Machine-learning estimates, not calculations

ZnSnP₂ (110)/Sr₂Ta₂O₇ (010) | surrogate r2SCAN+rVV10 | work of separation: 0.8 J/m²
hexagonal La (0001)/ErAuSn (110) | surrogate r2SCAN+rVV10 (remark: this method failed a lab check: work of separation) | work of separation: 2.37 J/m²
Ag(001) on ZrO2(111) (baddeleyite structure) | surrogate r2SCAN+rVV10 (remark: this method failed a lab check: a work of adhesion's change between two substrates) | work of separation: 0.69 J/m²
NbB (111)/Bi (0001) | surrogate r2SCAN+rVV10 | work of separation: 1.37 J/m²